melt-quenched amorphous 51.1HfO2·37.8ZrO2·11.1In2O3 by ML-r2SCAN+rVV10 (remark: a learned potential made the glass) → density ρ 7.62 g/cc
amorphous Hf72Al22Sc6 oxynitride with 18% N by ML-r²SCAN (remark: a learned potential made the glass) → DC dielectric constant 18.9
hexagonal NbN(10-10)/hexagonal GaS(0001) by ML-r2SCAN+rVV10 with HSE06 band edges (remark: this method failed a lab check) → φBn 1.80 eV
Eu2Cl5 (space group C2/c) by ML-r2SCAN+rVV10 → enthalpy of formation -2.66 eV/atom